# Values estimated by a neural network for real and hypothetical materials

Within ML-hybrid DFT (HSE06), a (010)-oriented KSr4GeP9 surface [#2] (from the bulk band edges) is found to have an ionization potential of 3.6 eV.
In0.125Ga0.875As0.375P0.625/GaP0.875Sb0.125 on GaAs(001) was studied in ML-HSE06+SOC (remark: this method failed a lab check), where its valence band offset Ev(In0.125Ga0.875As0.375P0.625) − Ev(GaP0.875Sb0.125) equals -0.1 eV.
Within ML-DFT (r2SCAN), W51Pt33Al16 glass (remark: a learned potential made the glass; the modulus is about 15% above a fully relaxed glass's) is found to have a Young modulus of 182 GPa.
the magnesium fluoride (110) (P4_2/mnm)/lanthanum aluminate (01-12) (R-3c) heterojunction was studied in ML-r2SCAN+rVV10 with HSE06 band edges, where its valence band offset Ev(MgF2) − Ev(LaAlO3) equals -4.1 eV.
L12 Sc3In was studied in ML-DFT (r2SCAN), where its shear modulus G equals 44 GPa.
Li2In10P3Cl27 [#85] (at 300 K) was studied in ML-r2SCAN+rVV10, where its lattice thermal conductivity κ_pure of isotopically pure material equals 0.32 W/(m K).
Within ML-r2SCAN+rVV10, a (101)-oriented FrClO4 surface [#62] is found to have a surface energy γ of 0.2 J/m².
Ba4SrAg [#15] was studied in ML-DFT (r2SCAN), where its enthalpy of formation equals -0.1 eV/atom.
Within ML-DFT (r2SCAN), Pr2GdH9O9 [#5] is found to have a high-frequency relative permittivity of 3.1.
Te2WO7 [#31] was studied in ML-r2SCAN+rVV10, where its average LTC at 300 K excluding isotope scattering, from r2SCAN Boltzmann transport calculations equals 1.6 W/(m K).
Within ML-r2SCAN+rVV10, AlPNCl5 [#2] is found to have a me* of 5 m0.
Within an ML model of a dielectric-dependent hybrid+SOC, the Sr0.5Pb0.5Zr0.5Sn0.5O3–strontium titanate heterointerface, (001) orientation, at the in-plane lattice constant of CaZrO3 (remark: this method failed a lab check) is found to have a conduction band offset Ec(SrTiO3) − Ec(Sr0.5Pb0.5Zr0.5Sn0.5O3) of -1.2 eV.
Tl2SnAs4Se8 [#2] was studied in ML-hybrid DFT (HSE06), where its predicted Eg equals 1.6 eV.
Within ML-DFT (r2SCAN), a (113)-oriented ordered Nb3Al0.5Ga1.5 surface [#38] is found to have a surface energy γ of 2.3 J/m².
Within ML-DFT (r2SCAN), amorphous SiO2/HfO2 with a mixed-oxide dipole layer (50% Y, 50% Sr) (remark: a learned potential made the glass; this method failed a lab check; the HfO2 is largely crystalline) is found to have a ΔVt of -0.84 V.
Within ML-r2SCAN+rVV10, Lu2WO6(100) (P2/c) on a potassium phosphide (0001) (P6_3/mmc) substrate (remark: this method failed a lab check) is found to have an ideal work of separation (W_sep) of 1.1 J/m².